Estimated by a model fitted to DFT

{"formula": "alpha-Al2O3", "case": "nearest-neighbor pair of a Mn_i interstitial and an extra, interstitial Cu atom", "xc": "ML-HSE06", "binding energy (positive if they attract) (Cu_i(+2) + Mn_i(+3) → Cu_i–Mn_i(+5)) [eV]": -1.51}